{"compound": "CaZrSiF2", "space_group": "P312", "method": "ML-r²SCAN and PBEsol+U", "static dielectric constant": 34.2}
{"compound": "La2CdZnTi2O9", "space_group": "P2_1/c", "method": "ML-DFT-HSE06", "static dielectric constant": 51.9}
{"compound": "BaNdAl3O7", "space_group": "Cmm2", "method": "ML-r²SCAN and HSE06", "static dielectric constant": 10.0}
{"compound": "NiCo3O8", "space_group": "Cmc2_1", "method": "ML-r²SCAN+U and HSE06", "static dielectric constant": 12.7}
{"compound": "KLuGeS4", "space_group": "P2_1", "method": "ML-r²SCAN+rVV10 and HSE06", "static dielectric constant": 9.0}
{"compound": "Cs2CdBr2F2", "space_group": "I4/mmm", "method": "ML-r²SCAN and r²SCAN+rVV10", "static dielectric constant": 6.9}
{"compound": "CaYAlO4", "space_group": "Aem2", "method": "ML-r²SCAN, with HSE06's ε∞", "static dielectric constant": 16.7}
{"compound": "KPr(SeO4)2", "space_group": "C2/c", "method": "ML-DFT-r2SCAN", "static dielectric constant": 8.3}
{"compound": "AgMnFeO4", "space_group": "P2/c", "method": "ML-DFT-r2SCAN", "static dielectric constant": 15.0}
{"compound": "Tl2NCl3", "space_group": "P-4", "method": "ML-DFT-r2SCAN", "static dielectric constant": 17.2}
{"compound": "LiAgSn2Cl6", "space_group": "R3", "method": "ML-r²SCAN and r²SCAN+rVV10", "static dielectric constant": 13.7}
{"compound": "Ti3N4", "space_group": "Pnma", "method": "ML-DFT-r2SCAN", "static dielectric constant": 139}
{"compound": "Dy2Si2O7", "space_group": "Pnma", "method": "ML-DFT-PBEsol", "static dielectric constant": 9.5}
{"compound": "Ba2PbO4", "space_group": "Pbam", "method": "ML-r²SCANh", "static dielectric constant": 17.1}
{"compound": "Li5Cu3Ti3RuO12", "space_group": "P-1", "method": "ML-r²SCAN+U", "static dielectric constant": 23.4}
{"compound": "MgInPS", "space_group": "R3m", "method": "ML-DFT-r2SCAN", "static dielectric constant": 9.3}
{"compound": "Ti2BePRuNO8", "space_group": "P1", "method": "ML-r²SCAN and r²SCAN+rVV10", "static dielectric constant": 16.3}
{"compound": "MgZnSeS", "space_group": "P3m1", "method": "ML-DFT-r2SCAN", "static dielectric constant": 7.8}
{"compound": "C9H21Bi", "space_group": "Pc", "method": "ML-r²SCAN and r²SCAN+rVV10", "static dielectric constant": 4.32}
{"compound": "CsMn(CO3)2", "space_group": "P-1", "method": "ML-r²SCAN+U and PBEsol+U", "static dielectric constant": 8.0}
{"compound": "LaInO3", "space_group": "P63cm", "method": "ML-DFT-r2SCAN", "static dielectric constant": 14.2}
{"compound": "Cs2HgCoF6", "space_group": "Immm", "method": "ML-r²SCAN+U and HSE06", "static dielectric constant": 8.3}
{"compound": "SrVO3I", "space_group": "Pnma", "method": "ML-DFT-r2SCAN", "static dielectric constant": 12.5}
{"compound": "Mn2Cl3F", "space_group": "Imma", "method": "ML-r²SCAN+U and HSE06", "static dielectric constant": 8.0}